Surrogate-model predictions

surrogate r2SCAN+rVV10 gives the R3̄m CdCl₂(0001)/R3̄m Bi₂Te₃(0001) interface an interface separation energy of 0.2 J m⁻².